Output of a DFT surrogate for real and hypothetical materials (not first-principles results).

[ML-r2SCAN] AlZnCaNaS4 (Pc, monoclinic): clamped-ion permittivity ε∞ computed with the r2SCAN functional = 4.14
[ML-HSE06] Gd(SeO3)Br (Pnma): electronic dielectric constant = 3.19
[ML-r2SCAN and HSE06] RbGdMg3NiW2O12 (P-1): electronic dielectric constant = 3.71
[ML-HSE06] CdZn3Se4 (P-4m2): electronic dielectric constant = 6.05
[ML-r2SCAN] MgHg2Se3 (Imm2): electronic dielectric constant = 8.2
[ML-HSE06] SnZrSrO5 (C2/c, monoclinic): electronic dielectric constant = 3.50
[ML-r2SCAN+U and HSE06] V6Fe4Ni3O24 (P1, triclinic): electronic dielectric constant = 4.71
[ML-r2SCAN] ZnGa2Te4 (Pmn21): clamped-ion permittivity ε∞ computed with the r2SCAN functional = 8.9
[ML-r2SCAN+U and HSE06] Co2SiP4O14 (C2/c, monoclinic): electronic dielectric constant = 2.62
[ML-HSE06] CaCoTi2O6 (C2/c): electronic dielectric constant = 3.88
[ML-r2SCAN] ZnPr2RaO5 (I4/mcm, tetragonal): electronic dielectric constant = 4.46
[ML-HSE06] ScS2 (C2/m, monoclinic): electronic dielectric constant = 6.66
[ML-HSE06] RbHClF (Ima2, orthorhombic): electronic dielectric constant = 2.09
[ML-r2SCAN0] Al2Ba4NaB8O18Br3 (P42nm, tetragonal): electronic dielectric constant = 2.68
[ML-r2SCANh] Na3CuTa4O12 (P-4m2): electronic dielectric constant = 4.79
[ML-HSE06] CdMg2B2O6 (P-1, triclinic): electronic dielectric constant = 2.87